Machine-learning estimates, not calculations

According to ML-r2SCAN+rVV10, Pt(001) in contact with TiSi2(111) (C54 structure) (remark: this method has passed no lab check, and failed one on pairs that react) has a work of separation of 4.56 J/m². At the ML-r2SCAN+rVV10 level, SrWO4(001) covered by ScAs(100) (remark: this method failed a lab check: work of separation) shows a work of separation of 1.25 J/m². According to ML-r2SCAN+rVV10, Rh(100) covered by Ni3Sn4(100) has a work of separation of 3.56 J/m². According to ML-r2SCAN+rVV10, AgCoO2(10-10) covered by ThRh3(110) (remark: this method failed a lab check: work of separation) has a work of separation of 2.56 J/m². At the ML-r2SCAN+rVV10 level, CsCl(110) covered by tetragonal MoO2(101) (remark: this method failed a lab check: work of separation) shows a work of separation of 0.62 J/m². According to ML-r2SCAN+rVV10, InSbS3(001) covered by Pm(0001) (remark: this method failed a lab check: work of separation) has a work of separation of 2.67 J/m². At the ML-r2SCAN+rVV10 level, Zn(0001) in contact with Mo-ended MoB2(0001) (rhombohedral MoB2 type) (remark: this method has passed no lab check, and failed one on pairs that react) shows a work of separation of 3.31 J/m². At the ML-r2SCAN+rVV10 level, Y2Ti2O7(110) covered by RuIn3(101) shows a work of separation of 1.12 J/m². According to ML-r2SCAN+rVV10, Nb4O5(100) covered by V5Si3(110) has a work of separation of 4.09 J/m². At the ML-r2SCAN+rVV10 level, hexagonal BN(0001) covered by AlB2(0001) (remark: this method failed a lab check: work of separation) shows a work of separation of 0.38 J/m². At the ML-r2SCAN+rVV10 level, F-43m CdTe(100) on F-43m YNiBi(100) shows a work of separation of 1.51 J/m². According to ML-r2SCAN+rVV10, Pa-3 CoS2(100) on Pm-3m Ba3SnO(110) has a work of separation of 1.41 J/m². At the ML-r2SCAN+rVV10 level, Ni3Sn4(20-1) covered by NiAl(110) shows a work of separation of 2.43 J/m². According to ML-r2SCAN+rVV10, Na(110) covered by MoGe2(001) has a work of separation of 1.59 J/m². According to ML-r2SCAN+rVV10, InBi(001) covered by TiTc(100) has a work of separation of 2.54 J/m². At the ML-r2SCAN+rVV10 level, As2Se3(010) covered by RuAl(100) (remark: this method failed a lab check: work of separation) shows a work of separation of 3.14 J/m². According to ML-r2SCAN+rVV10, InN(10-10) covered by ZrAl3(001) (remark: this method failed a lab check: work of separation) has a work of separation of 2.54 J/m². According to ML-r2SCAN+rVV10, Ta4AlC3(0001) covered by ZrB2(10-11) has a work of separation of 4.33 J/m². According to ML-r2SCAN+rVV10, Ag(001) on ZnAl2O4(001) (spinel structure) (remark: this method failed a lab check: a work of adhesion's change between two substrates) has a work of separation of 0.81 J/m². At the ML-r2SCAN+rVV10 level, ThTe(110) covered by SrMg(100) shows a work of separation of 1.11 J/m². At the ML-r2SCAN+rVV10 level, PbI2(0001) covered by Na2Te(111) shows a work of separation of 0.16 J/m². According to ML-r2SCAN+rVV10, Ag(001) in contact with NaF(110) (rock salt type) (remark: this method failed a lab check: a work of adhesion's change between two substrates) has a work of separation of 0.49 J/m². At the ML-r2SCAN+rVV10 level, Im-3m Li(111) on R-3m B(10-11) (remark: this method failed a lab check: work of separation) shows a work of separation of 3.51 J/m². According to ML-r2SCAN+rVV10, Rb2S3(100) covered by YIr2(100) (remark: this method failed a lab check: work of separation) has a work of separation of 2 J/m². According to ML-r2SCAN+rVV10, HoHg(110) covered by Ru(10-10) has a work of separation of 3.61 J/m². According to ML-r2SCAN+rVV10, SrMg2Bi2(0001) covered by orthorhombic SrZrO3(010) has a work of separation of 1.21 J/m². According to ML-r2SCAN+rVV10, K2SO4(001) covered by FePt(100) (remark: this method failed a lab check: work of separation) has a work of separation of 0.49 J/m². At the ML-r2SCAN+rVV10 level, Er2O2Se(0001) covered by LaCd(110) (remark: this method failed a lab check: work of separation) shows a work of separation of 1.54 J/m². According to ML-r2SCAN+rVV10, In(110) covered by Zr(0001) has a work of separation of 2.57 J/m². According to ML-r2SCAN+rVV10, P6222 TaGe2(10-10) on I-42m Cu2CdSiTe4(110) (remark: this method failed a lab check: work of separation) has a work of separation of 1.49 J/m². At the ML-r2SCAN+rVV10 level, Na(100) covered by NdCd(100) shows a work of separation of 0.82 J/m². According to ML-r2SCAN+rVV10, P21/c TaON(100) on I41/a AgTcO4(001) has a work of separation of 1.62 J/m².